In place of calculations or measurements, all entries below give a machine-learned model's estimate of what the named method would yield. Some random noise has been added.

Within the estimated r2SCAN meta-GGA approximation, the segregation energy (dopant energy at the best interface site minus that inside the semiconductor) for an extra zirconium atom between lattice sites at the boundary between SiGe (100) and a film of Rh2Ge (remark: an idealized interface) takes the value about -2.6 eV.
When an interface between Ca (fcc) and Si (111) containing the B_i defect (remark: an idealized interface) is treated with estimated r2SCAN meta-GGA, the bulk-to-interface transfer energy (dopant energy at the best interface site minus that in the semiconductor) is -3.85 eV.
Evaluating the segregation energy (final minus initial energy as the dopant leaves the semiconductor interior for the best interface site) for one bismuth atom in place of a host Si atom at the interface of PdSi (MnP type) on SiGe (110) (remark: an idealized interface) with estimated r2SCAN meta-GGA gives -1.6 eV.
The estimated r2SCAN meta-GGA value of the bulk-to-interface segregation energy for aluminum at a site normally held by Ge in the interfacial region of RhTe2 (relaxed from COD 1538719)/Ge (110) (remark: an idealized interface) is about -0.4 eV.
As for ruthenium at an interstitial site at the boundary between Si (111) and a film of Er5Si3 (remark: an idealized interface), the best-site segregation energy with estimated r2SCAN meta-GGA comes out at -1.94 eV.
Density functional theory with estimated r2SCAN meta-GGA puts the interfacial dopant segregation energy for beryllium on the Si sublattice at the Si (100) face beneath a layer of Sc (remark: an idealized interface) at -2.00 eV.
The estimated r2SCAN meta-GGA result for the best-site segregation energy of a single boron atom replacing Si at the plane of contact between PdSi (MnP type) and Si (110) (remark: an idealized interface) is about -1.0 eV.
The estimated r2SCAN meta-GGA number for the dopant segregation energy of an interface between a-Al2Mg2O5 and Si (100) containing an interstitial gold atom (remark: an idealized interface; a learned potential made the glass) is -1.95 eV.
For a system consisting of the carbon-on-Si substitution located at the Si (100)/LaC2 boundary (remark: an idealized interface), the estimated r2SCAN meta-GGA segregation energy (best interface site versus semiconductor bulk, negative values favour pile-up) is -0.79 eV.
With estimated r2SCAN meta-GGA, the bulk-to-interface transfer energy (dopant energy at the best interface site minus that in the semiconductor) for the gallium-on-Si substitution at the buried interface of HfSi (FeB type)-covered SiGe (100) (remark: an idealized interface) is 0.1 eV.
This section concerns interstitial platinum at the interface of V3Ir (relaxed from COD 1523683) on Si (100) (remark: an idealized interface), whose segregation energy per atom (most stable interface position minus a position inside the semiconductor) in estimated r2SCAN meta-GGA is -2.17 eV.
For the segregation energy per atom (most stable interface position minus a position inside the semiconductor) for an interstitial scandium atom sitting between the Pt2Ge film and the Ge (100) surface (remark: an idealized interface), the estimated r2SCAN meta-GGA value is -2.7 eV.
We consider the zinc-on-Ge substitution located at the Ge (100)/ScSi boundary (remark: an idealized interface), for which the estimated r2SCAN meta-GGA interfacial segregation energy (energy at the preferred interface site, taking the semiconductor interior as zero) is -1.5 eV.
As for the gallium-on-Si substitution at an interface site in the Ir (fcc)/Si (110) stack (remark: an idealized interface), the dopant segregation energy (best interface site relative to the semiconductor interior, negative if the interface is preferred) with estimated r2SCAN meta-GGA comes out at -0.9 eV.
At the estimated r2SCAN meta-GGA level, the energy of segregation (dopant at the optimal interface site minus dopant in the semiconductor) for the S_Ge substitutional defect at the La5Si3/Ge (100) interface (remark: an idealized interface) is -3.41 eV.
Method: estimated r2SCAN meta-GGA; property: interfacial segregation energy; structure: an interface between Lu3Si5 and Si (111) containing the sodium interstitial (remark: an idealized interface); value: -0.1 eV.
